Machine-learning estimates, not calculations

Within surrogate HSE06, a nearest-neighbor pair of interstitial O and a Na_i interstitial in alpha-quartz SiO2 (remark: shallow levels aren't counted) is found to have a 0/-1 charge-state transition energy above the VBM of 3.26 eV.